ML-r²SCAN+rVV10, against HSE06's band edges predicts that Sn at the Al position in Al₂TeSe₂ [Cc, no. 9] has a defect's deepest level, from the nearer band edge of 1.18 eV.

ML-r²SCAN+rVV10, against HSE06's band edges gives an interstitial Cl atom in GaAlCuAgTe₄ [I4̄, no. 82] a defect's deepest level, from the nearer band edge of 0.55 eV.

ML-r²SCAN, against HSE06's band edges gives Co at the Si position in ordered BeSn₀.₅Si₀.₅As₂ [I4̄, no. 82] a defect's deepest level, from the nearer band edge of 0.453 eV.

ML-r²SCAN+rVV10, against HSE06's band edges gives B at the Si position in SiSeS [P2₁/c, no. 14] a defect's deepest level, from the nearer band edge of 1.19 eV.

ML-r²SCAN, against HSE06's band edges predicts that Co at the Al position in AlBa₂O₂N [Cmc2₁, no. 36] has a defect's deepest level, from the nearer band edge of 1.39 eV.

ML-r²SCAN, against HSE06's band edges predicts that Sr at the La position in LaPO₄ [Cc, no. 9] has a defect's deepest level, from the nearer band edge of 1.13 eV.

ML-r²SCAN, against HSE06's band edges predicts that interstitial K in Ba2ZrO4 [I4/mmm] has a defect's deepest level, from the nearer band edge of 0.398 eV.

ML-r²SCAN, against HSE06's band edges gives K at the Sr position in GeSrO₃ [R3c, no. 161] a defect's deepest level, from the nearer band edge of 0.64 eV.

ML-r²SCAN, against HSE06's band edges predicts that an interstitial H atom in GaHf₃Si₂SbO₁₄ [Imm2, no. 44] has a defect's deepest level, from the nearer band edge of 0.93 eV.

ML-r²SCAN, against HSE06's band edges predicts that an interstitial H atom in ScCu₂YTe₄ [P3m1, no. 156] has a defect's deepest level, from the nearer band edge of 0.189 eV.

ML-r²SCAN, against HSE06's band edges gives Y on Nb's site in Li8TaNb7O24 [R3] a defect's deepest level, from the nearer band edge of 1.42 eV.

ML-r²SCAN+rVV10, against HSE06's band edges predicts that an interstitial H atom in Si₂Se [Cmcm, no. 63] has a defect's deepest level, from the nearer band edge of 0.205 eV.

ML-r²SCAN, against HSE06's band edges gives interstitial H in ScAlO3 [Pnma] a defect's deepest level, from the nearer band edge of 1.79 eV.

ML-r²SCAN+rVV10, against HSE06's band edges predicts that As at the Te position in ordered Cd₀.₂Zn₀.₈Te [I4̄m2, no. 119] has a defect's deepest level, from the nearer band edge of 0.324 eV.

ML-r²SCAN, against HSE06's band edges gives an interstitial Zn atom in Mg₂SiO₄ [Pnma, no. 62] a defect's deepest level, from the nearer band edge of 1.96 eV.